# Values estimated by a neural network (not simulated directly)

Sc₃CuGeS₇ (P6₃, no. 173) by ML-r²SCAN => mean electron effective mass 1.05 m_e
Sr₂CuO₂Br (R3̄m, no. 166), Hᵢ by ML-r²SCAN with HSE06 band edges (remark: further charges may be stable) => transition level above valence band (0/-1) 2.76 eV
Fe₃CaPd₂ (C2/m, no. 12) by ML-r²SCAN => formation energy -0.16 eV/atom
lithium sulfide (Li₂S) (P4₃2₁2, no. 96) by ML-HSE06 => electronic permittivity 3.74
Sc₄RhAl₁₂ (110) (Im3̄m, no. 229) by ML-r²SCAN => work function 4.06 eV
Au₇Zn (100) (I4/mmm, no. 139) by ML-r²SCAN => work function 5.00 eV
Ti₂ErO₆ (P321, no. 150) by ML-r²SCAN (remark: 4f levels left out) => predicted band gap 0.00 eV
Cr3Si on GaN(0001) by ML-r²SCAN => interface energy 2.37 J/m²